Estimates for ideal, clean interfaces

{"compound": "SrSn2As2(0001) [R-3m]/Pb(111) [Fm-3m] interface", "method": "surrogate r2SCAN+rVV10", "work of separation per unit area [J m⁻²]": 0.62}
{"compound": "AgAlSe2(103) [I-42d]/Ba2CaWO6(101) [I4/m] interface", "method": "surrogate r2SCAN+rVV10", "work of separation per unit area [J m⁻²]": 0.87}
{"compound": "MgAl2C2(0001) [P-3m1]/BaMg2P2(0001) [P-3m1] interface", "method": "surrogate r2SCAN+rVV10", "work of separation per unit area [J m⁻²]": 0.85}
{"compound": "Ba2PCl(01-12) [R-3m]/MoS2(0001) [P6_3/mmc] interface", "method": "surrogate r2SCAN+rVV10", "work of separation per unit area [J m⁻²]": 0.41}
{"compound": "Zr(0001) [P6_3/mmc]/NbGa3(001) [I4/mmm] interface", "method": "surrogate r2SCAN+rVV10", "work of separation per unit area [J m⁻²]": 3.83}
{"compound": "K(110)–TiSi2(111) (C54 type) interface", "method": "surrogate r2SCAN+rVV10", "remark": "this method has passed no lab check, and failed one on pairs that react", "interface separation energy [J m⁻²]": 1.02}
{"compound": "TbMg(110) [Pm-3m]/Ba3SiO5(112) [I4/mcm] interface", "method": "surrogate r2SCAN+rVV10", "remark": "this method failed a lab check: work of separation", "work of separation per unit area [J m⁻²]": 0.8}
{"compound": "W(110) on LaInO3(100) (orthorhombic perovskite structure)", "method": "surrogate r2SCAN+rVV10", "remark": "this method failed a lab check: a work of adhesion's change between two substrates", "interface separation energy [J m⁻²]": 2.72}
{"compound": "WSi2(101) [I4/mmm]/CuFeO2(01-12) [R-3m] interface", "method": "surrogate r2SCAN+rVV10", "remark": "this method failed a lab check: work of separation", "work of separation per unit area [J m⁻²]": 1.89}
{"compound": "P6/mmm VB2(10-12) on I-42m Cu2HgSiTe4(001)", "method": "surrogate r2SCAN+rVV10", "remark": "this method failed a lab check: work of separation", "work of separation per unit area [J m⁻²]": 2.1}
{"compound": "Ti2O(10-10) [P-3m1]/ZnS(111)B [F-43m] interface", "method": "surrogate r2SCAN+rVV10", "remark": "this method failed a lab check: work of separation", "work of separation per unit area [J m⁻²]": 2.92}
{"compound": "NbIr(110) [P4/mmm]/TaN(10-11) [P-6m2] interface", "method": "surrogate r2SCAN+rVV10", "work of separation per unit area [J m⁻²]": 5.34}